Surrogate-model predictions

C-terminated Ti$_{3}$AlC(001) covered by Y(0001) by ML-r²SCAN+rVV10 (remark: this method has passed no lab check, and failed one on pairs that react) → work of separation 2.61 J m-2
Fd-3m YPt2(110) on R-3m NaLuS2(10-14) by ML-r²SCAN+rVV10 (remark: this method failed a lab check: work of separation) → work of separation 1.6 J m-2
L12 HfIr$_{3}$(111)/cubic ZrO$_{2}$(111) interface by ML-r²SCAN+rVV10 (remark: this method failed a lab check: work of separation) → work of separation 1.64 J m-2
Fm-3m Ni(111) on Fm-3m Al(100) by ML-r²SCAN+rVV10 → work of separation 4.07 J m-2
P-6m2 WN(10-12) on Cmcm CaAg(001) by ML-r²SCAN+rVV10 → work of separation 2.42 J m-2
tetragonal ScPO$_{4}$(100)/orthorhombic BaZnF$_{4}$(010) interface by ML-r²SCAN+rVV10 → work of separation 0.73 J m-2
orthorhombic Y$_{3}$Ge$_{5}$(001)/orthorhombic PtGe$_{2}$(110) interface by ML-r²SCAN+rVV10 → work of separation 1.72 J m-2
TiAl(101) on Al-ended Ti2AlC(0001) (211 MAX structure) by ML-r²SCAN+rVV10 (remark: this method has passed no lab check, and failed one on pairs that react) → work of separation 3.08 J m-2
hexagonal TaS$_{2}$(0001)/trigonal Sc$_{2}$C(0001) interface by ML-r²SCAN+rVV10 → work of separation 4.32 J m-2
trigonal V$_{6}$C$_{5}$(0001)/cementite-type Cr$_{3}$C(010) interface by ML-r²SCAN+rVV10 → work of separation 6.74 J m-2
tetragonal FePt(101)/monoclinic ZnWO$_{4}$(110) interface by ML-r²SCAN+rVV10 (remark: this method failed a lab check: work of separation) → work of separation 1.17 J m-2
tetragonal TiGa$_{3}$(001)/C15 YNi$_{2}$(100) interface by ML-r²SCAN+rVV10 → work of separation 3.13 J m-2
P-31m BaSb2O6(10-12) on I-42m NiSi3P4(100) by ML-r²SCAN+rVV10 → work of separation 1.49 J m-2
C15 ZrW$_{2}$(111)/rhombohedral Ti$_{5}$Al$_{2}$C$_{3}$(0001) interface by ML-r²SCAN+rVV10 → work of separation 5.61 J m-2